monoclinic CLa3O in C2/m was studied in ML-r²SCAN, where its formation energy equals -1.31 eV per atom.
Within ML-r²SCAN, a neutral vacant magnesium site (Va_Mg) in tetragonal Mg3P in I-4 (Mg-rich) is found to have a formation energy of 0.35 eV.
Within ML-r2SCAN+rVV10, the RbNdS2(10-14)/AlAs(110) interface (remark: this method failed a lab check) is found to have a work of separation of 0.56 J/m².
Within ML-r2SCAN+rVV10, the ZrSi(001)/HfS2(0001) interface (remark: this method failed a lab check) is found to have a work of separation of 0.89 J/m².
Within ML-r²SCAN, BaNb on amorphous ZrO2 (remark: a learned potential made the glass; this method failed a lab check) is found to have an effective work function of 3.53 eV.
tetragonal AsIn2N(110) surface in I-42d was studied in ML-r²SCAN, where its surface energy equals 0.83 J/m².
orthorhombic B2Mg3N4 in C2221 was studied in ML-r²SCAN, where its shear modulus equals 40.8 GPa.
Within ML-r2SCAN+rVV10, melt-quenched amorphous Y0.44C0.07N0.26H0.23 (2.020 g/cc) (remark: a learned potential made the glass) is found to have a Young's modulus of 83 GPa.